Surrogate-model predictions for real and hypothetical materials:

* Co₄NiTa [Cmmm]: ML-r²SCAN reflectance at 550 nm 57.6 %
* SbW₆S₈ [R3̄]: ML-r²SCAN mean imaginary part of the interband dielectric function from 800 to 2500 nm 7.3
* In₂ZnPt₃Y₃ [P1]: ML-r²SCAN speed of sound (longitudinal) 3.88 km/s
* Ni₄Mn₃Ce₄Ge₉ [I4mm]: ML-r²SCAN Fermi-surface rms average of v_F 1.65 ×10⁵ m/s